Predictions of a model fitted to DFT for possibly hypothetical materials (not first-principles results).

With ML-DFT (r2SCAN), we obtain for CaInGaCu<sub>4</sub> in Cmmm, No. 65 a solar absorptance α<sub>s</sub> (opaque) of 31.1 %.
Calculations on Rh2Ga3 in I4/mmm with ML-DFT (r2SCAN) yield a solar absorptance α<sub>s</sub> (opaque) of 46.6 %.
Calculations on Ba6Ca3Zn7Ir5 in R3 with ML-DFT (r2SCAN) yield a solar absorptance α<sub>s</sub> (opaque) of 47.8 %.
Calculations on HfRhAu in P4/nmm, No. 129 with ML-DFT (r2SCAN) yield a solar absorptance α<sub>s</sub> (opaque) of 50.4 %.
Calculations on Ti<sub>3</sub>NSe<sub>3</sub> in P2<sub>1</sub>/m, No. 11 with ML-DFT (r2SCAN) yield a solar absorptance α<sub>s</sub> (opaque) of 54.1 %.
With ML-r²SCAN+rVV10, we obtain for La<sub>4</sub>SbSe<sub>3</sub> in I4/mmm, No. 139 a solar absorptance α<sub>s</sub> (opaque) of 54.0 %.
Calculations on ScNi<sub>2</sub>Pt in P4/mmm, No. 123 with ML-DFT (r2SCAN) yield a solar absorptance α<sub>s</sub> (opaque) of 40.9 %.
Calculations on Ca<sub>3</sub>ReN<sub>3</sub> in P6<sub>3</sub>/m, No. 176 with ML-DFT (r2SCAN) yield a solar absorptance α<sub>s</sub> (opaque) of 73.7 %.
With ML-DFT (r2SCAN), we obtain for Sc<sub>5</sub>Zn<sub>2</sub>Ag<sub>5</sub> in Immm, No. 71 a solar absorptance α<sub>s</sub> (opaque) of 40.2 %.
Calculations on Y3Cu4Pt15Pb2 in P3 with ML-DFT (r2SCAN) yield a solar absorptance α<sub>s</sub> (opaque) of 37.8 %.
With ML-DFT (r2SCAN), we obtain for CaGaSn2 in Cmcm a solar absorptance α<sub>s</sub> (opaque) of 30.3 %.
Calculations on Y<sub>4</sub>IrGa<sub>12</sub> in Im-3m, No. 229 with ML-DFT (r2SCAN) yield a solar absorptance α<sub>s</sub> (opaque) of 36.0 %.